Surrogate-model predictions

ML-r²SCAN+rVV10 run on Fm-3m Rh(100) on P6/mmm SrPd5(10-10) finished: interface separation energy = 3.6 J/m²
ML-r²SCAN+rVV10 run on α-Al (111)/FeB-type ZrGe (001) finished: interface separation energy = 1.9 J/m²
ML-r²SCAN+rVV10 run on film of Al (111) on sinoite-structured Si2N2O (110) (remark: this method failed its lab check) finished: work of interfacial separation per unit area = 1.7 J/m²
ML-r²SCAN+rVV10 run on fcc Pd (110)/orthorhombic BaCl2 (001) (remark: this method failed a lab check: work of separation) finished: interface separation energy = 0.9 J/m²
ML-r²SCAN+rVV10 run on tetragonal Si3Ge (112) [diamond structure (110)]/cubic CdTe (110) finished: interface separation energy = 1 J/m²
ML-r²SCAN+rVV10 run on cubic LaRh2 (100)/tetragonal BaO2 (001) (remark: this method failed a lab check: work of separation) finished: interface separation energy = 2.9 J/m²
ML-r²SCAN+rVV10 run on I4/mmm Cs2HgO2(101) on P-3m1 MgCl2(0001) finished: interface separation energy = 0.1 J/m²
ML-r²SCAN+rVV10 run on Pm-3m TmIn3(100) on Pm-3m LaCd(100) finished: interface separation energy = 2.1 J/m²
ML-r²SCAN+rVV10 run on film of Ce (001) on B-type pentoxide-structured Ta2O5 (100) (remark: this method failed a lab check: a work of adhesion's change between two substrates) finished: work of interfacial separation per unit area = 1.9 J/m²
ML-r²SCAN+rVV10 run on Fm-3m Ac(111) on Pnma BaCl2(001) (remark: this method failed a lab check: work of separation) finished: interface separation energy = 0.6 J/m²
ML-r²SCAN+rVV10 run on hexagonal Re (0001)/chalcopyrite CaGeN2 (110) (remark: this method failed a lab check: work of separation) finished: interface separation energy = 2.4 J/m²
ML-r²SCAN+rVV10 run on NaCl-type ThSe (100)/CaFe2O4-type SrIn2O4 (001) (remark: this method failed a lab check: work of separation) finished: interface separation energy = 2 J/m²